Machine-learning estimates, not calculations

Pm-3m Ni3Si(111) on P63/mmc Li3As(0001) by estimated r2SCAN+rVV10 (remark: this method failed a lab check: work of separation) -> W_sep 1.3 J m⁻²
film of hexagonal Sc5Ge3(10-10) on cubic Ca(100) by estimated r2SCAN+rVV10 -> W_sep 1.6 J m⁻²
film of orthorhombic CoB(001) on orthorhombic SrCaSi(101) by estimated r2SCAN+rVV10 (remark: this method failed a lab check: work of separation) -> W_sep 2.6 J m⁻²
film of hexagonal Ho(10-10) on orthorhombic IrGe(011) by estimated r2SCAN+rVV10 -> W_sep 4.1 J m⁻²
film of bct Pa(110) on B2 VTc(111) by estimated r2SCAN+rVV10 -> W_sep 5 J m⁻²
film of cubic TbHg(111) on cubic LaRu2(111) by estimated r2SCAN+rVV10 -> W_sep 3.4 J m⁻²
Pm-3m ScPt3(100) on Cmce Ga(001) by estimated r2SCAN+rVV10 -> W_sep 3.7 J m⁻²
film of tetragonal Cu2ZnSiTe4(110) on rhombohedral KLaS2(10-14) by estimated r2SCAN+rVV10 -> W_sep 0.5 J m⁻²